Estimates, from a fitted model

Columns: ML-estimated formation enthalpy [eV/atom]; ML-estimated bulk modulus [gigapascals]; ML-estimated highest Raman-active frequency [THz]; ML-estimated thermal conductivity [W/(m K)]
BiO0.64Se0.36I: -0.76 32.6 14 0.71
Ru3Si: -0.27 278 9.3 18.6
AgCeSe2: -1.46 59 5.1 0.97
MgSrH4: -0.45 44.0 41 4.20
La6Pt4SO12: -2.67 133 18 2.86
Zr2Tb6As25: -0.78 77 7.7 3.90
LaK2NaCl6: -2.43 19.0 7.9 0.95
TmCe: -0.05 30.1 4.3 10.3
CsPb0.32Sn0.68I3: -1.05 14.5 3.2 0.303
SnCu3S4: -0.42 75 10 4.69
MoCs2F6: -2.94 19.5 18 1.38
TlCl3: -0.82 12.9 9.9 0.77
Al7Fe6: -0.27 150 11 13.6
Mg2ZrO4: -3.40 145 22 5.3
CeCaO3: -3.56 120 18 4.51
Ba1.812H2.618I0.25Br0.75 (P-3m1, trigonal): -1.18 27.5 28 1.67
AsNH2 (Fddd): 0.05 12.7 72 4.15
GaS2: -0.74 30.2 13 4.11
Rb2GeBr6: -1.34 13.5 7.3 0.58
Ru1.86Ca0.14O3: -1.22 251 21 7.2
LuO3 (Pm-3m, cubic): -2.32 130 28 5.2
RbTe3O6F (R-3, rhombohedral): -1.48 29.8 23 0.94
Zn2NdH7: -0.25 50.0 53 2.12
ZnCsF3 (Pnma, orthorhombic): -2.86 37.6 14 1.63
K3TiGaI4Br6: -1.39 12.0 8.7 0.395
CsCrTe2: -0.75 31.0 6.6 1.24
Zn5Zr: -0.29 99 7.7 24.4
SbZr2TaF10: -3.35 40.1 21 1.51
Tb2SO6: -3.05 127 33 3.43
LaLiCs2Cl6 (Fm-3m, cubic): -2.50 21.0 8.1 0.67
Ca0.51Al0.49N2: -0.62 81 47 7.6
InCl5: -0.90 8.9 12 0.99